Read every value below as a machine-learned estimate of what the stated method would give, not as a calculation or measurement. Some random noise has been added.

Note on Ti2N(111) (anti-rutile structure) coated with Nb(110), with 7.8 atoms of H per square nanometre at the boundary (remark: this method has passed no lab check, and failed one on pairs that react): work of separation after relaxation with surrogate r2SCAN+rVV10 is 3.3 J/m2.
The neutral complex binding energy that surrogate HSE06 assigns to the nearest-neighbour pair of Te at a site normally held by N and one Nb atom in an interstitial position in Si3N4 (P63/m) is -0.11 eV.
For a system consisting of S at an interstitial site as a nearest neighbour of Ga at a site normally held by Ge in Ge, the surrogate HSE06 defect binding energy (pair and separate parts all uncharged, positive means bound) is 0.3 eV.
For a single H interstitial at the plane of contact between amorphous Hf2La2O7 and Si(001) (remark: an idealized interface; a learned potential made the glass), the segregation energy at the surrogate r2SCAN level of theory is about -1.16 eV.
Our surrogate HSE06 estimate of the sequential binding energy (energy with which the preformed neutral cluster holds one further neutral interstitial) for the defect in silicon made by adding interstitial Co to a vacancy whose nearest neighbours include three Sn is 2.1 eV.
The surrogate r2SCAN+rVV10 result for the work of separation after relaxation of In(101) on 4H-type SiC(11-20) with 10.3 atoms of B per square nanometre between them (remark: this method failed its lab check) is 1.53 J/m².
Within surrogate r2SCAN, the minimum segregation energy (interface minus semiconductor interior, at the most favourable site) for interstitial Nb at the buried interface of alpha-FeSi2-covered Si(001) (remark: an idealized interface) comes to -1.6 eV.
If surrogate HSE06 is used for interstitial Co bound to a single Mg2V defect in Si (Fd-3m), the resulting sequential binding energy (energy with which the preformed neutral cluster holds one further neutral interstitial) is 2.52 eV.
The table lists the surrogate r2SCAN impurity-modified work of separation for M′-fergusonite-type YTaO4(010) covered first with B at 11.2 atoms per nm² and then with Ir(111) (remark: not checked against measurements) as about 1.35 J/m².
For reference, the surrogate r2SCAN interfacial segregation energy (energy at the preferred interface site, taking the semiconductor interior as zero) for the P_Si substitutional defect at the boundary between Si(111) and a film of LaIr5 (relaxed from COD 1523280) (remark: an idealized interface) is -0.9 eV.
Within surrogate r2SCAN+rVV10, the interfacial work of separation (both surfaces relaxed, impurity retained by the one that binds it more strongly) for the In(101)/C49-type ZrSi2(001) interface after the addition of 2/3 ML of S (remark: this method has passed no lab check, and failed one on pairs that react) comes to 0.5 J/m2.
The surrogate HSE06 result for the trap binding energy (last interstitial only, all species neutral, positive if trapped) of silicon containing an interstitial Au atom attached to a cluster of three Al substituted next to a vacancy is 4.1 eV.
For the Hf interstitial at the buried interface of V5Si3 (relaxed from COD 1539602)-covered SiGe(001) (remark: an idealized interface), we find the surrogate r2SCAN bulk-to-interface segregation energy to be -3.22 eV.
